Estimates, from a fitted model

For each compound: ML-estimated band-gap energy [eV]; ML-estimated Debye characteristic temperature [K]; ML-estimated volume per atom [Å³]; ML-estimated shear modulus [gigapascals]; ML-estimated enthalpy of formation [eV/atom]
YbReO₃ = 0.76 387 11.84 75 -2.5
Ge₀.₈₂Sr₀.₁₈S = 1.8 271 22.7 21.6 -0.69
Y(AlSe₂)₃ = 2.6 244 25.0 20.8 -1.4
K₃SmAs₆S₄O₂₆ = 4.8 300 14.94 18.7 -1.8
Rb₂NaScI₆ = 2.8 124 41.6 6.8 -1.6
Ga₀.₆Al₁.₄GeTe₃ = 1.1 199 29.1 16.5 -0.47
TbTlS₂ = 2.0 209 26.0 26.6 -1.7
YAs₀.₀₈Sb₀.₉₂Pt = 0.18 281 22.9 56 -1.3
GaC₃N₄ = 4.4 323 14.86 13.6 0.30
TlNd₅O₈ = 3.9 333 16.19 51 -3.4
Er₂Cr₀.₀₅Mo₂.₉₅O₁₂ = 3.2 324 15.07 30.0 -2.6
Mg0.39Ga0.61Sb0.8Te0.2 = 1.1 239 29.2 23.5 -0.40
CrS2 = 0.9 382 16.58 44.7 -0.76
HgAl2Te4 (I-4) = 1.8 182 31.3 18.0 -0.50
Zn₄.₈Cd₀.₂Te₃Se₂ (No. 216) = 2.2 239 25.9 25.3 -0.69
TbMg0.95Cd0.05AgAs2 = 0.8 272 22.1 37.0 -0.9